Ge/Al$_{0.875}$Ga$_{0.125}$As$_{0.625}$Sb$_{0.375}$ heterostructure, strained to GaAs (110); ML-HSE06+SOC (remark: this method failed a lab check); VBO (Ge relative to Al$_{0.875}$Ga$_{0.125}$As$_{0.625}$Sb$_{0.375}$) 0.5 eV
Ge/Ge$_{0.34375}$Si$_{0.65625}$ heterostructure, strained to InAs$_{0.1875}$P$_{0.8125}$ (001); ML-HSE06+SOC (remark: this method failed a lab check); VBO (Ge relative to Si$_{0.65625}$Ge$_{0.34375}$) 0.3 eV
AlSb/InP$_{0.1875}$As$_{0.8125}$ heterostructure, strained to GaP$_{0.5625}$Sb$_{0.4375}$ (001); ML-HSE06+SOC (remark: this method failed a lab check); VBO (AlSb relative to InAs$_{0.8125}$P$_{0.1875}$) 0.5 eV
Sn$_{0.0625}$Ge$_{0.9375}$/Ge$_{0.53125}$Si$_{0.46875}$ heterostructure, strained to Al$_{0.375}$Ga$_{0.625}$P (001); ML-HSE06+SOC (remark: this method failed a lab check); VBO (Ge$_{0.9375}$Sn$_{0.0625}$ relative to Si$_{0.46875}$Ge$_{0.53125}$) 0.7 eV
ZnO/In0.25Ga0.75N on In0.0625Al0.9375N(0001); ML-HSE06+SOC (remark: this method failed a lab check); VBO (ZnO relative to In$_{0.25}$Ga$_{0.75}$N) -0.2 eV
Ga$_{0.6875}$In$_{0.3125}$As/In$_{0.1875}$Al$_{0.75}$Ga$_{0.0625}$As$_{0.9375}$Sb$_{0.0625}$ heterostructure, strained to InP (001); ML-HSE06+SOC (remark: this method failed a lab check); VBO (In$_{0.3125}$Ga$_{0.6875}$As relative to In$_{0.1875}$Al$_{0.75}$Ga$_{0.0625}$As$_{0.9375}$Sb$_{0.0625}$) 0.3 eV
Ga$_{0.25}$In$_{0.75}$Sb/Ga$_{0.4375}$In$_{0.5625}$Sb heterostructure, strained to InP (001); ML-HSE06+SOC (remark: this method failed a lab check); VBO (In$_{0.75}$Ga$_{0.25}$Sb relative to In$_{0.5625}$Ga$_{0.4375}$Sb) 0.1 eV
Ga$_{0.4375}$In$_{0.5625}$As/MgS heterostructure, strained to Si$_{0.03125}$Ge$_{0.96875}$ (110); ML-HSE06+SOC (remark: this method failed a lab check); VBO (In$_{0.5625}$Ga$_{0.4375}$As relative to MgS) 2.5 eV
InP/Cd$_{0.9375}$Hg$_{0.0625}$S heterostructure, strained to GaP (110); ML-HSE06+SOC (remark: this method failed a lab check); VBO (InP relative to Hg$_{0.0625}$Cd$_{0.9375}$S) 1.0 eV
Al0.6875Ga0.3125N/In0.0625Al0.9375N on GaN(0001); ML-HSE06+SOC (remark: this method failed a lab check); VBO (Al$_{0.6875}$Ga$_{0.3125}$N relative to In$_{0.0625}$Al$_{0.9375}$N) 0.1 eV
In$_{0.8125}$Ga$_{0.1875}$As$_{0.1875}$P$_{0.8125}$/InP heterostructure, strained to InP (110); ML-HSE06+SOC (remark: this method failed a lab check); VBO (In$_{0.8125}$Ga$_{0.1875}$As$_{0.1875}$P$_{0.8125}$ relative to InP) 0.1 eV
Hg$_{0.5625}$Zn$_{0.4375}$S$_{0.9375}$Se$_{0.0625}$/ZnSe heterostructure, strained to ZnSe (001); ML-HSE06+SOC (remark: this method failed a lab check); VBO (Hg$_{0.5625}$Zn$_{0.4375}$S$_{0.9375}$Se$_{0.0625}$ relative to ZnSe) -0.2 eV
Zn$_{0.3125}$Mg$_{0.6875}$S$_{0.9375}$Te$_{0.0625}$/AlP$_{0.6875}$As$_{0.3125}$ heterostructure, strained to In$_{0.3125}$Al$_{0.6875}$As (001); ML-HSE06+SOC (remark: this method failed a lab check); VBO (Zn$_{0.3125}$Mg$_{0.6875}$S$_{0.9375}$Te$_{0.0625}$ relative to AlAs$_{0.3125}$P$_{0.6875}$) -1.0 eV
Al$_{0.5625}$Ga$_{0.4375}$As$_{0.0625}$P$_{0.9375}$/Al$_{0.1875}$Ga$_{0.8125}$As$_{0.5}$P$_{0.5}$ heterostructure, strained to GaAs (110); ML-HSE06+SOC (remark: this method failed a lab check); VBO (Al$_{0.5625}$Ga$_{0.4375}$As$_{0.0625}$P$_{0.9375}$ relative to Al$_{0.1875}$Ga$_{0.8125}$As$_{0.5}$P$_{0.5}$) -0.4 eV
ZnS/InP$_{0.9375}$As$_{0.0625}$ heterostructure, strained to GaAs (001); ML-HSE06+SOC (remark: this method failed a lab check); VBO (ZnS relative to InAs$_{0.0625}$P$_{0.9375}$) -1.1 eV
Al$_{0.4375}$In$_{0.5625}$As/Ga$_{0.25}$Al$_{0.75}$Sb heterostructure, strained to GaSb (110); ML-HSE06+SOC (remark: this method failed a lab check); VBO (In$_{0.5625}$Al$_{0.4375}$As relative to Al$_{0.75}$Ga$_{0.25}$Sb) -0.5 eV
In0.6875Al0.3125P/In0.3125Al0.625Ga0.0625As on GaAs(001); ML-HSE06+SOC (remark: this method failed a lab check); VBO (In$_{0.6875}$Al$_{0.3125}$P relative to In$_{0.3125}$Al$_{0.625}$Ga$_{0.0625}$As) -0.4 eV
In0.875Ga0.125As/AlAs0.4375Sb0.5625 on In0.25Al0.75As(001); ML-HSE06+SOC (remark: this method failed a lab check); VBO (In$_{0.875}$Ga$_{0.125}$As relative to AlAs$_{0.4375}$Sb$_{0.5625}$) 0.0 eV
Al0.875Ga0.125As0.25Sb0.75/In0.8125Al0.1875As on AlAs0.3125Sb0.6875(001); ML-HSE06+SOC (remark: this method failed a lab check); VBO (Al$_{0.875}$Ga$_{0.125}$As$_{0.25}$Sb$_{0.75}$ relative to In$_{0.8125}$Al$_{0.1875}$As) 0.3 eV
In0.5625Al0.1875Ga0.25As0.5P0.5/In0.5625Al0.4375P on InP(001); ML-HSE06+SOC (remark: this method failed a lab check); VBO (In$_{0.5625}$Al$_{0.1875}$Ga$_{0.25}$As$_{0.5}$P$_{0.5}$ relative to In$_{0.5625}$Al$_{0.4375}$P) 0.3 eV
Ga$_{0.8125}$Al$_{0.1875}$N/Ga$_{0.9375}$In$_{0.0625}$N heterostructure, strained to ZnO (0001); ML-HSE06+SOC (remark: this method failed a lab check); VBO (Al$_{0.1875}$Ga$_{0.8125}$N relative to In$_{0.0625}$Ga$_{0.9375}$N) -0.1 eV
InAs0.9375P0.0625/In0.625Al0.25Ga0.125As on InP(001); ML-HSE06+SOC (remark: this method failed a lab check); VBO (InAs$_{0.9375}$P$_{0.0625}$ relative to In$_{0.625}$Al$_{0.25}$Ga$_{0.125}$As) 0.2 eV
Zn$_{0.375}$Cd$_{0.3125}$Mg$_{0.3125}$Se/Ga$_{0.6875}$In$_{0.3125}$As heterostructure, strained to InP (001); ML-HSE06+SOC (remark: this method failed a lab check); VBO (Zn$_{0.375}$Cd$_{0.3125}$Mg$_{0.3125}$Se relative to In$_{0.3125}$Ga$_{0.6875}$As) -1.2 eV
Ga$_{0.6875}$Al$_{0.3125}$As/Al$_{0.5}$Ga$_{0.5}$As$_{0.6875}$P$_{0.3125}$ heterostructure, strained to AlAs$_{0.5625}$P$_{0.4375}$ (001); ML-HSE06+SOC (remark: this method failed a lab check); VBO (Al$_{0.3125}$Ga$_{0.6875}$As relative to Al$_{0.5}$Ga$_{0.5}$As$_{0.6875}$P$_{0.3125}$) 0.3 eV